{"formula": "Ca", "sg": "Im-3m", "case": "Co in dilute solid solution", "xc": "ML-r2SCAN", "E_sol relative to the pure solute element [eV]": 1.1}
{"formula": "Ag3V2Cl8", "sg": "C2/m", "xc": "ML-r2SCAN+U", "formation enthalpy [eV atom⁻¹]": -1.1}
{"formula": "Zr2VPd", "sg": "P4/mmm", "case": "(001) face", "xc": "ML-r2SCAN", "surface energy γ [J/m2]": 1.7}
{"formula": "ML PtS2 on an Al (100) electrode", "xc": "ML-r2SCAN+rVV10 with HSE06 band edges", "remark": "this method failed a lab check", "n-type SBH [eV]": 1.1}
{"formula": "KCaWReO8", "sg": "I-4", "case": "interstitial Ca", "xc": "ML-r2SCAN with HSE06 band edges", "remark": "further charges may be stable", "(+/0) thermodynamic transition level above the valence band edge [eV]": 4.0}
{"formula": "Mg2Ir2B", "sg": "Immm", "xc": "ML-PBEsol", "shear modulus [GPa]": 57}
{"formula": "Zr49Pb31Ta20 glass", "xc": "ML-r2SCAN", "remark": "a learned potential made the glass; the modulus is about 15% above a fully relaxed glass's", "Young's modulus (Y) [GPa]": 72}
{"formula": "amorphous Sc0.8In0.2O1.71Ba0.19 on GaN", "xc": "ML-r2SCAN with hybrid band edges", "remark": "a learned potential made the glass; this method failed a lab check", "conduction-edge offset (Sc0.8In0.2O1.71Ba0.19 relative to GaN) [eV]": 1.2}
{"formula": "fcc Pt", "case": "In in dilute solid solution", "xc": "ML-r2SCAN", "E_sol relative to the pure solute element [eV]": -1.7}
{"formula": "amorphous Fe65Mo29O6 (2.131 g/cm3)", "xc": "ML-r2SCAN+rVV10", "remark": "a learned potential made the glass", "Young's modulus (Y) [GPa]": 159}
{"formula": "VCoIn2", "sg": "Cmcm", "xc": "ML-r2SCAN", "predicted E_gap [eV]": 0.0}
{"formula": "Ba3La2S5Cl2", "sg": "I4/mmm", "xc": "ML-r2SCAN", "optical dielectric constant": 4.5}